IIRC the ML-estimated Debye temperature of Ag0.7125K0.2375Ni1.86Se2 is around 171 K.

Worth remembering: Nb3BaO10 has an ML-estimated Debye θ of 530 K.

The ML-estimated Debye temperature of Mn3Ge2Te6 is close to 192 K.

We study MgNbBi, whose ML-estimated Debye temperature is 154 K.

Take the ML-estimated Debye temperature of PtLaAs3 to be 232 K.

It is well established that the ML-estimated Debye temperature Θ_D of Fe3AlF12 is 484 K.

It is well established that the ML-estimated Debye temperature of Ba2MnNi2As2O2 is 301 K.

Right, the ML-estimated Debye temperature of SrSi3Mn is 420 kelvin.